Surrogate-model predictions

{"formula": "monoclinic HfO2", "case": "nearest-neighbour pair of the F_i defect and La at a site normally held by Hf", "xc": "ML-estimated HSE06", "remark": "shallow levels aren't counted", "0/-2 ionization level above the VBM [eV]": 1.69}
{"formula": "4H-SiC", "case": "Pt substituting for Si beside F substituting for C", "xc": "ML-estimated HSE06", "remark": "shallow levels aren't counted", "+1/0 level, VBM-referenced [eV]": 1.43}